Estimates for ideal, clean interfaces

1. Fm-3m TaN(100) grown on Cmc2_1 Rb2Se3(010): estimated r²SCAN+rVV10 (remark: this method failed a lab check: work of separation) work of interfacial separation 0.8 J m⁻²
2. Fd-3m ScNi2(110) on Fm-3m Al(110): estimated r²SCAN+rVV10 work of interfacial separation 4.4 J m⁻²
3. Pnma SrIn2O4(001) on Fm-3m CaO(100): estimated r²SCAN+rVV10 work of interfacial separation 1.3 J m⁻²
4. R-3m Bi2Se3(0001) grown on P4_2/nmc HfO2(101): estimated r²SCAN+rVV10 work of interfacial separation 0.3 J m⁻²